{"formula": "Al4 Ca6 Nb3 O24 Sr2 Ta1", "sg": "P-1", "xc": "ML-r²SCAN+SOC", "valence spin splitting coefficient α [eV Å]": 0.000}
{"formula": "Pd2Pt5In", "sg": "Pbam", "xc": "ML-r²SCAN", "reflectance (550 nm) [%]": 69}
{"formula": "Ir7Al", "sg": "Im-3m", "xc": "ML-r²SCAN", "volume [Å³/atom]": 14}
{"formula": "Ir2 Nb2 Pd6 S23 Tl8", "sg": "P-1", "xc": "ML-r²SCAN shifted to the HSE06 gap", "refractive index at 589 nm (along c)": 3.8}
{"formula": "Al1 Cu2 Na1 O4", "sg": "Cmmm", "xc": "ML-r²SCAN+rVV10", "cohesive energy [eV/atom]": 4.8}
{"formula": "Mo2 O9 S1 Sb1 Sr3", "sg": "I4/mmm", "xc": "ML-r²SCAN+U", "elastic constant (C12) [GPa]": 83}
{"formula": "Ag3 Sn7", "sg": "C2/m", "xc": "ML-r²SCAN", "elastic constant (C12) [GPa]": 48}
{"formula": "Ga5 Ge3 N10 Y1", "sg": "P1", "xc": "ML-r²SCAN", "density [g/cm³]": 5.7}